Predictions of a model fitted to DFT for possibly hypothetical materials (not first-principles results):

When a pair of Ge_Hf and Hf_Ge antisite defects in HfGeSe$_4$ [Cmc2$_1$] (charge: 0) is calculated with ML-r²SCAN+rVV10, the energy to exchange two nearby atoms is 1.02 eV.

We ran ML-DFT-r2SCAN on a pair of Bi_Mg and Mg_Bi antisite defects in BiMg$_2$O$_6$P [Cmcm] (charge: 0) and found that its energy to exchange two nearby atoms is 2.09 eV.

We ran ML-DFT-r2SCAN on Ga and Pt on each other's sites in Pt5Ga3 [Pbam] (charge: 0) and found that its energy to exchange two nearby atoms is 1.21 eV.

When Te and H on each other's sites in Te3H13 [P1] (charge: 0) is calculated with ML-DFT-r2SCAN, the energy to exchange two nearby atoms is 1.68 eV.

We ran ML-DFT-r2SCAN on a pair of Au_Cu and Cu_Au antisite defects in Cu$_7$Au intermetallic [Fm$\bar{3}$m] (charge: 0) and found that its energy to exchange two nearby atoms is -0.03 eV.

When a pair of Cs_Sr and Sr_Cs antisite defects in cesium strontium thorium oxide Cs$_2$SrThO$_4$ [P2/m] (charge: 0) is calculated with ML-DFT-r2SCAN, the energy to exchange two nearby atoms is 1.28 eV.

When the Fe–V exchange defect in vanadium iron boride VFe$_3$B$_4$ [P$\bar{4}$m2] (charge: 0) is calculated with ML-DFT-r2SCAN, the energy to exchange two nearby atoms is 0.57 eV.

We ran ML-r²SCAN+rVV10 on Mn and Se on each other's sites in Mn3Se4 [R-3m] (charge: 0) and found that its energy to exchange two nearby atoms is 3.92 eV.

When a pair of P_O and O_P antisite defects in Mg$_5$OP$_4$ [Immm] (charge: 0) is calculated with ML-DFT-r2SCAN, the energy to exchange two nearby atoms is 2.61 eV.

When a pair of Sn_Te and Te_Sn antisite defects in zincblende SnTe (charge: 0) is calculated with ML-DFT-r2SCAN, the energy to exchange two nearby atoms is 1.57 eV.

When Mg and Si on each other's sites in Mg2Si3O8 [P63mc] (charge: 0) is calculated with ML-DFT-r2SCAN, the energy to exchange two nearby atoms is 1.02 eV.

When a pair of C_Ti and Ti_C antisite defects in lithium titanium manganese carbide LiTi$_7$Mn$_2$C$_{14}$ [P2$_1$/m] (charge: 0) is calculated with ML-DFT-r2SCAN, the energy to exchange two nearby atoms is 4.65 eV.

When Fe/Er site exchange in CoFeEr2P4 [Amm2] (charge: 0) is calculated with ML-DFT-r2SCAN, the energy to exchange two nearby atoms is 3.81 eV.

When a pair of Mg_Mo and Mo_Mg antisite defects in MoTi$_6$Mg$_4$Ra$_2$O$_{21}$ [P$\bar{1}$] (charge: 0) is calculated with ML-r²SCAN+U, the energy to exchange two nearby atoms is 2.02 eV.

We ran ML-DFT-r2SCAN on Ru and Pu on each other's sites in PuRu2 [Fd-3m] (charge: 0) and found that its energy to exchange two nearby atoms is 2.50 eV.

We ran ML-r²SCAN+rVV10 on a pair of Al_Te and Te_Al antisite defects in Al$_3$Be$_2$As$_3$Te$_2$ [R3m] (charge: 0) and found that its energy to exchange two nearby atoms is 4.79 eV.

When F and C on each other's sites in C10H9FN2O4 [P-1] (charge: 0) is calculated with ML-r²SCAN+rVV10, the energy to exchange two nearby atoms is 1.60 eV.

We ran ML-DFT-r2SCAN on a pair of Ca_Rh and Rh_Ca antisite defects in post-perovskite RhCaO$_3$ (charge: 0) and found that its energy to exchange two nearby atoms is 3.77 eV.

We ran ML-r²SCAN+rVV10 on a pair of Li_Al and Al_Li antisite defects in lithium magnesium aluminum phosphide LiMgAlP$_2$ [F$\bar{4}$3m] (charge: 0) and found that its energy to exchange two nearby atoms is 1.26 eV.

We ran ML-DFT-r2SCAN on a pair of Hf_Zr and Zr_Hf antisite defects in hafnium zirconium oxide Hf$_{12}$ZrO$_7$ [R$\bar{3}$] (charge: 0) and found that its energy to exchange two nearby atoms is 0.01 eV.

When a pair of Zr_Ti and Ti_Zr antisite defects in ordered Zr$_{0.125}$Ti$_{0.875}$C [Fm$\bar{3}$m] (charge: 0) is calculated with ML-DFT-r2SCAN, the energy to exchange two nearby atoms is 0.05 eV.

We ran ML-DFT-r2SCAN on a pair of Ru_Ge and Ge_Ru antisite defects in ruthenium germanide RuGe [P2$_1$3] (charge: 0) and found that its energy to exchange two nearby atoms is 2.59 eV.

When a pair of Ni_Ta and Ta_Ni antisite defects in TiTaNi$_6$ intermetallic [P$\bar{6}$m2] (charge: 0) is calculated with ML-r²SCAN+rVV10, the energy to exchange two nearby atoms is 1.83 eV.

We ran ML-DFT-r2SCAN on a pair of Mg_Si and Si_Mg antisite defects in MgSiO$_3$ [R3c] (charge: 0) and found that its energy to exchange two nearby atoms is 1.24 eV.